Surrogate-model predictions

Compound  Functional  Remark  Result
Pt2Ge(10-11)/Nb4N5(001)  ML-predicted r²SCAN+rVV10  -  ideal work of separation (W_sep) 1.95 J m⁻²
Pd3B(110)/Ta4N5(001)  ML-predicted r²SCAN+rVV10  -  ideal work of separation (W_sep) 2.3 J m⁻²
CuGaSe2(110)/KH(110)  ML-predicted r²SCAN+rVV10  -  ideal work of separation (W_sep) 1.2 J m⁻²
CaGeN2(001)/ScAuSn(110)  ML-predicted r²SCAN+rVV10  -  ideal work of separation (W_sep) 2.05 J m⁻²
Tl2PtCl6(100)/Xe(100)  ML-predicted r²SCAN+rVV10  -  ideal work of separation (W_sep) 0.1 J m⁻²
Pd4S(001)/GaAs(100)  ML-predicted r²SCAN+rVV10  this method failed a lab check: work of separation  ideal work of separation (W_sep) 3.08 J m⁻²
C2/m Ni3Sn4(001) on R-3m Cs2O(0001)  ML-predicted r²SCAN+rVV10  this method failed a lab check: work of separation  ideal work of separation (W_sep) 0.49 J m⁻²
VFeSb(110)/CaSe(100)  ML-predicted r²SCAN+rVV10  -  ideal work of separation (W_sep) 0.87 J m⁻²
Pnma SrSnO3(101) on Pna21 BiInO3(110)  ML-predicted r²SCAN+rVV10  -  ideal work of separation (W_sep) 1.46 J m⁻²
PdCoO2(0001)/Cd2GeAs4(100)  ML-predicted r²SCAN+rVV10  this method failed a lab check: work of separation  ideal work of separation (W_sep) 3.04 J m⁻²
Im-3m Nb(110) on Fm-3m VH2(110)  ML-predicted r²SCAN+rVV10  -  ideal work of separation (W_sep) 3.74 J m⁻²
I-42d MgGeP2(100) on Cm ScAl3N4(010) [wurtzite (11-20)]  ML-predicted r²SCAN+rVV10  -  ideal work of separation (W_sep) 1.56 J m⁻²
Rh(111) on Ta2O5(111) (B-type pentoxide structure)  ML-predicted r²SCAN+rVV10  this method failed a lab check: a work of adhesion's change between two substrates  separation work 1.34 J m⁻²
P63/mmc Zr2InN(0001) on P63/mmc TaS2(0001)  ML-predicted r²SCAN+rVV10  -  ideal work of separation (W_sep) 4.2 J m⁻²
P4/mmm TiAl(110) on Fm-3m Co(111)  ML-predicted r²SCAN+rVV10  -  ideal work of separation (W_sep) 4.07 J m⁻²
Fddd TiGe2(010) on Pm-3m TiRe(111)  ML-predicted r²SCAN+rVV10  -  ideal work of separation (W_sep) 4.5 J m⁻²
KLaO2(10-14)/SrTiO3(110)  ML-predicted r²SCAN+rVV10  -  ideal work of separation (W_sep) 0.63 J m⁻²
YRh2(111)/Hf2S(0001)  ML-predicted r²SCAN+rVV10  -  ideal work of separation (W_sep) 3.69 J m⁻²
YF3(010)/SrAl4O7(001)  ML-predicted r²SCAN+rVV10  -  ideal work of separation (W_sep) 1.59 J m⁻²
Pt2B(0001)/BaMoO3(111)  ML-predicted r²SCAN+rVV10  -  ideal work of separation (W_sep) 3.35 J m⁻²
Pd3Sn(100)/WSe2(0001)  ML-predicted r²SCAN+rVV10  this method failed a lab check: work of separation  ideal work of separation (W_sep) 1.31 J m⁻²
Ti3AlN(110)/TlF(001)  ML-predicted r²SCAN+rVV10  this method failed a lab check: work of separation  ideal work of separation (W_sep) 2.42 J m⁻²
Cr(110)/PbF2(111) interface  ML-predicted r²SCAN+rVV10  this method failed a lab check: a work of adhesion's change between two substrates  separation work 1.3 J m⁻²
AgMg(110)/B-terminated VB2(0001) interface  ML-predicted r²SCAN+rVV10  this method has passed no lab check, and failed one on pairs that react  separation work 2.74 J m⁻²